Surrogate-model predictions

Calculations on Pm-3m MgAu(111) on P-3m1 MgBr2(0001) with ML-r²SCAN+rVV10 (remark: this method failed a lab check: work of separation) yield a work of separation of 0.3 J/m². Calculations on Lu$_2$Ti$_2$O$_7$ (100) on top of AlF$_3$ (01$\bar{1}$2) with ML-r²SCAN+rVV10 yield a work of separation of 1.4 J/m². With ML-r²SCAN+rVV10, we obtain for Fm-3m TaN(100) on I4/mmm HfH2(101) a work of separation of 1.8 J/m². Calculations on Ag (100) on top of Mg$_2$Si (110) with ML-r²SCAN+rVV10 (remark: this method failed a lab check: work of separation) yield a work of separation of 1.7 J/m². Calculations on PtAl (100) on top of BaBr$_2$ (100) with ML-r²SCAN+rVV10 (remark: this method failed a lab check: work of separation) yield a work of separation of 0.6 J/m². Calculations on VN (100) on top of CaTi$_2$O$_4$ (001) with ML-r²SCAN+rVV10 yield a work of separation of 2 J/m². Calculations on Zr (10$\bar{1}$0) on top of VRh$_3$ (100) with ML-r²SCAN+rVV10 yield a work of separation of 5.1 J/m². Calculations on ScSb (100) on top of PdAs$_2$ (100) with ML-r²SCAN+rVV10 yield a work of separation of 1.4 J/m². Calculations on YCo$_5$ (10$\bar{1}$0) on top of Ni$_2$B (101) with ML-r²SCAN+rVV10 yield a work of separation of 4 J/m². Calculations on MgGeAs$_2$ (001) on top of cubic CsPbBr$_3$ (100) with ML-r²SCAN+rVV10 yield a work of separation of 0.6 J/m². Calculations on Ag$_2$SiO$_3$ (001) on top of K$_2$PdCl$_4$ (001) with ML-r²SCAN+rVV10 yield a work of separation of 0.8 J/m². Calculations on KAlF$_4$ (001) on top of CaSO$_4$ (010) with ML-r²SCAN+rVV10 yield a work of separation of 0.2 J/m². Calculations on Zr$_5$Al$_3$C (10$\bar{1}$0) on top of La$_2$Si$_2$O$_7$ (011) with ML-r²SCAN+rVV10 (remark: this method failed a lab check: work of separation) yield a work of separation of 1 J/m². With ML-r²SCAN+rVV10, we obtain for a film of Al (001) on ZnWO$_4$ (010) (wolframite type) (remark: this method failed a lab check: a work of adhesion's change between two substrates) a work of separation of 1.1 J/m². With ML-r²SCAN+rVV10, we obtain for TiW (100) [bcc (100)] on top of ScNiSb (100) (remark: this method failed a lab check: work of separation) a work of separation of 3 J/m². Calculations on Cu$_3$Sn (021) on top of RuO$_2$ (101) with ML-r²SCAN+rVV10 yield a work of separation of 1.4 J/m². Calculations on LuS (100) on top of Co$_2$B (211) with ML-r²SCAN+rVV10 yield a work of separation of 3 J/m². With ML-r²SCAN+rVV10, we obtain for a film of Cu (001) on ZnF$_2$ (110) (rutile type) (remark: this method failed a lab check: a work of adhesion's change between two substrates) a work of separation of 0.7 J/m². Calculations on I4/mcm Pt3Ge(112) on F-43m BP(110) with ML-r²SCAN+rVV10 (remark: this method failed a lab check: work of separation) yield a work of separation of 2.8 J/m². Calculations on Au (111) on top of AgScO$_2$ (0001) with ML-r²SCAN+rVV10 (remark: this method failed a lab check: work of separation) yield a work of separation of 1.6 J/m². With ML-r²SCAN+rVV10, we obtain for AuSn (0001) on top of Ru (10$\bar{1}$0) a work of separation of 3.4 J/m². With ML-r²SCAN+rVV10, we obtain for BaMoO$_3$ (100) on top of In (110) a work of separation of 1.1 J/m². With ML-r²SCAN+rVV10, we obtain for BeTe (110) on top of Tb$_2$O$_2$Te (103) a work of separation of 0.7 J/m². With ML-r²SCAN+rVV10, we obtain for a film of Pt (111) on BaSO$_4$ (100) (baryte type) (remark: this method failed a lab check: a work of adhesion's change between two substrates) a work of separation of 0.5 J/m².